Ga(010) on BeAl2O4(100) (olivine structure) by ML-r²SCAN+rVV10 (remark: this method failed a lab check) → interfacial work of separation 1.37 J/m²
Re(0001)/W5Si3(101) (W5Si3 type) by ML-r²SCAN+rVV10 (remark: this method failed a lab check) → interfacial work of separation 4.93 J/m²
Al3Sc(111)/Mo-terminated Mo3Si(001) (A15 type) by ML-r²SCAN+rVV10 (remark: this method failed a lab check) → interfacial work of separation 3.21 J/m²
Ti(0001)/MoB(110) (α-MoB type) by ML-r²SCAN+rVV10 (remark: this method failed a lab check) → interfacial work of separation 4.98 J/m²